# Predictions of a model fitted to DFT for known or invented materials (not first-principles results)

## Ba3Ga4Bi4 (001) (space group Immm, no. 71)
ML-r²SCAN+rVV10 results
WF: 3.3 eV

## BaMnC (001) (space group P4/nmm, no. 129)
ML-r²SCAN+rVV10 results
WF: 2.9 eV

## PaAs (11-22) (space group P-6m2, no. 187)
ML-r²SCAN+rVV10 results
WF: 3.3 eV

## VCo2B4 (001) (space group Immm, no. 71)
ML-r²SCAN+rVV10 results
WF: 5.2 eV

## Ca5Ag4 (001) (space group C2/m, no. 12)
ML-r2SCAN results
WF: 2.8 eV

## Sr7SiNi8B16 (space group Amm2), (001) surface
ML-r2SCAN results
WF: 2.6 eV

## TaW (011) (space group Imma, no. 74)
ML-r2SCAN results
WF: 3.9 eV

## LaRh (110) (space group Pm-3m, no. 221)
ML-r2SCAN results
WF: 2.9 eV

## V15Ir2Os4W3 (001) (space group P-1, no. 2)
ML-r2SCAN results
WF: 4.5 eV

## Y2FeAl4Ge2 (103) (space group I4/mmm, no. 139)
ML-PBEsol results
WF: 3.8 eV

## Ba3Ru2P4 (30-1) (space group C2/c, no. 15)
ML-RPBE results
WF: 2.8 eV

## LiGeSe (space group P-3m1), (0001) surface
ML-r2SCAN results
WF: 3.8 eV

## Pt3TlAs (space group P4/nmm), (110) surface
ML-r²SCAN+rVV10 results
WF: 4.6 eV

## ScMg2Rh (space group I4/mmm), (101) surface
ML-r²SCAN+rVV10 results
WF: 3.5 eV

## La2RhSn6 (10-10) (space group P-3m1, no. 164)
ML-r2SCAN results
WF: 3.5 eV

## Y2MnCo2 (100) (space group Cmce, no. 64)
ML-r2SCAN results
WF: 3.0 eV

## MgHf4Nb6Sn4C8 (space group P2/m), (001) surface
ML-r2SCAN results
WF: 4.2 eV

## Mn5Ag (001) (space group C2/m, no. 12)
ML-r2SCAN results
WF: 3.9 eV

## VPd2 (112) (space group I4/mmm, no. 139)
ML-r²SCAN+rVV10 results
WF: 4.3 eV

## Hf2AlInPd12 (100) (space group Fm-3m, no. 225)
ML-r2SCAN results
WF: 4.4 eV

## CaDy2Ta2RuN6 (space group C2221), (010) surface
ML-r2SCAN results
WF: 2.8 eV

## ZrMnFe (space group Imma), (001) surface
ML-r2SCAN results
WF: 3.7 eV

## Au3PtBr2 (010) (space group Imm2, no. 44)
ML-r2SCAN results
WF: 5.6 eV

## TiGe3 (10-14) (space group R-3m, no. 166)
ML-r2SCAN results
WF: 4.4 eV